| Compound | Functional | Remark | Conduction band offset (insulator relative to the semiconductor) [eV] |
|---|---|---|---|
| amorphous SiZrO4 on Si | ML-r²SCAN with hybrid band edges | a learned potential made the glass; this method failed a lab check | 1.8 |